Estimates, from a fitted model

Table. ML-estimated Debye temperature θ_D [K].
CaSn2P2 290
YPd$_{2}$In 240
GeRu$_{3}$C$_{2}$ 440
Cr0.3Ru0.7 460
Cu$_{3}$CoSi 390
CuCe0.92Ge0.08S2 290
SrP$_{2}$Pt$_{2}$ 250
Ba$_{2}$YCu$_{3.6}$Au$_{0.4}$O$_{8}$ 340
VPbMnO$_{4}$ 300
Sn0.69In0.31Te 190
Fe2Pd 350
SmSrNiO$_{4}$ 410
Ta$_{0.4}$Rb$_{0.6}$Fe$_{1.23}$Te$_{3}$ 140
VAgS$_{2}$ 250
Ce2GaSb2Rh2 240
Y2Fe3Ni4Ge2C 370
Ca$_{2}$CuWO$_{6}$ 430
Yb$_{6}$GdSn$_{6}$ 200
TbGa$_{1.98}$Ge$_{0.02}$ 310
tetragonal Mo$_{5}$GeCl$_{2}$ [I4/mcm] 300
Y$_{3}$Te$_{4}$ 210
TaTi 190
Sr$_{3}$CoPtS$_{6}$ 270
Cu$_{2}$SiO$_{4}$ 480
V$_{0.86}$Ta$_{0.14}$ 330
CaSr$_{2}$MgSi$_{2}$O$_{8}$ 560
Ni4Sb9.6Sn2.4 240
La$_{2}$Co$_{2}$GaC 250
NaReO3 470
Sc4Ge20Te 340
orthorhombic LaSbRu [Pnma] 240
Ir$_{0.37}$Mo$_{0.63}$ 390